Rough figures, taken from calculations and perturbed at random.

Question: For Al0.875Ga0.125As0.0625P0.9375/GaP on GaP(001), what is the valence band lineup (Al0.875Ga0.125As0.0625P0.9375 measured from GaP) in approximate HSE06 with spin–orbit coupling? Answer: about -0.6 eV.
Checked the approximate HSE06 with spin–orbit coupling valence band lineup (Al0.8125Ga0.1875P measured from In0.6875Ga0.3125P) for a Ga0.1875Al0.8125P/Ga0.3125In0.6875P heterostructure (substrate: AlAs0.375P0.625(001)) and got about -0.59 eV.
Evaluating the valence band lineup (GaSb measured from AlAs0.125Sb0.875) for a GaSb/AlSb0.875As0.125 heterostructure (substrate: InAs(001)) with approximate HSE06 with spin–orbit coupling gives about 0.65 eV.
Approximate HSE06 with spin–orbit coupling | In0.125Al0.875P/AlAs on GaAs(110) | valence band lineup (In0.125Al0.875P measured from AlAs) | about -0.36 eV
For a system consisting of an In0.3125Al0.6875As0.6875P0.3125/AlAs heterostructure (substrate: GaAs(110)), the approximate HSE06 with spin–orbit coupling valence band lineup (In0.3125Al0.6875As0.6875P0.3125 measured from AlAs) is 0.1 eV.
In the approximate HSE06 with spin–orbit coupling description of InAs/MgSe0.875Te0.125 on InAs(110), the valence band lineup (InAs measured from MgSe0.875Te0.125) is 1.53 eV.
The approximate dielectric-dependent hybrid with spin–orbit coupling data give the valence band lineup (β-Ga2O3 measured from β-Al1.25Ga0.75O3) for β-Ga2O3/β-Al1.25Ga0.75O3 on β-Al0.25Ga1.75O3(010) (remark: this method failed a lab check: barrier for holes) as 0.21 eV.
Q: What is the approximate dielectric-dependent hybrid with spin–orbit coupling valence band lineup (LaScO3 measured from LaSc0.25In0.75O3) for a LaScO3/LaIn0.75Sc0.25O3 heterostructure (substrate: NdScO3(001))? A: -0.15 eV.
Within the approximate dielectric-dependent hybrid with spin–orbit coupling approximation, the valence band lineup (SrZrO3 measured from PbSnO3) for a SrZrO3/PbSnO3 heterostructure (substrate: PbSnO3(001)) takes the value about -1.09 eV.
For In0.875Ga0.125As0.8125Sb0.1875/Al0.625Ga0.375Sb on Al0.625Ga0.375Sb(001), approximate HSE06 with spin–orbit coupling gives the valence band lineup (In0.875Ga0.125As0.8125Sb0.1875 measured from Al0.625Ga0.375Sb) as -0.02 eV.
Our approximate HSE06 with spin–orbit coupling estimate of the valence band lineup (Si0.5625Ge0.4375 measured from Si0.9375Ge0.0625) for Si0.5625Ge0.4375/Si0.9375Ge0.0625 on Si0.5625Ge0.4375(001) is 0.08 eV.
For a ZnS0.0625Se0.875Te0.0625/ZnSe heterostructure (substrate: GaAs(001)), the valence band lineup (ZnS0.0625Se0.875Te0.0625 measured from ZnSe) at the approximate HSE06 with spin–orbit coupling level of theory is -0.07 eV.
Applied to an AlSb0.25As0.75/Ga0.5625In0.4375As heterostructure (substrate: InP0.9375Sb0.0625(110)), approximate HSE06 with spin–orbit coupling gives the valence band lineup (AlAs0.75Sb0.25 measured from In0.4375Ga0.5625As) as about 0.0 eV.
The value we adopt for the approximate HSE06 with spin–orbit coupling valence band lineup (GaAs0.8125P0.1875 measured from Al0.3125Ga0.6875As) of a GaP0.1875As0.8125/Ga0.6875Al0.3125As heterostructure (substrate: GaAs(110)) is 0.16 eV.
This section concerns a Ga0.9375In0.0625N/Ga0.8125Al0.1875N heterostructure (substrate: Al0.5Ga0.5N(0001)) (remark: this method failed a lab check: barrier for holes), whose valence band lineup (In0.0625Ga0.9375N measured from Al0.1875Ga0.8125N) in approximate HSE06 with spin–orbit coupling is 0.04 eV.
Method: approximate HSE06 with spin–orbit coupling; property: valence band lineup (Hg0.1875Zn0.8125Se measured from MgS0.4375Se0.5625); structure: a Zn0.8125Hg0.1875Se/MgSe0.5625S0.4375 heterostructure (substrate: InP(001)); value: about 1.28 eV.
Next is a β-Ga2O3/β-Ga1.75In0.25O3 heterostructure (substrate: β-Al0.5Ga1.5O3(010)) (remark: this method failed a lab check: barrier for holes), where approximate dielectric-dependent hybrid with spin–orbit coupling puts the valence band lineup (β-Ga2O3 measured from β-In0.25Ga1.75O3) at about -0.25 eV.
